{"formula": "ZnPS3", "sg": "C2/m", "case": "at 300 K", "xc": "ML-r2SCAN+rVV10", "frequency ω at which the normalized cumulative κL reaches 50% [cm-1]": 37.2}
{"formula": "orthorhombic BaSnEuSb₂", "sg": "Pmn2₁", "xc": "ML-r2SCAN+rVV10", "spin polarization at the Fermi level [%]": 57}
{"formula": "orthorhombic Ti₄AlB₂", "sg": "Cmcm", "xc": "ML-r²SCAN", "AU": 0.43}
{"formula": "orthorhombic MoCo₂", "sg": "Cmcm", "xc": "ML-r²SCAN", "crystal binding energy relative to isolated atoms [eV atom⁻¹]": 4.89}